Surrogate-model predictions

4H-SiC, O at a Si site next to a F atom at an interstitial site by ML-HSE06 (remark: shallow levels aren't counted) → 0/-1 thermodynamic level (from VBM) 2.19 eV
monoclinic HfO2, Sn on the Hf sublattice adjacent to the Br_O substitutional defect by surrogate HSE06 (remark: shallow levels aren't counted) → thermodynamic +3/+1 level above the valence band 0.68 eV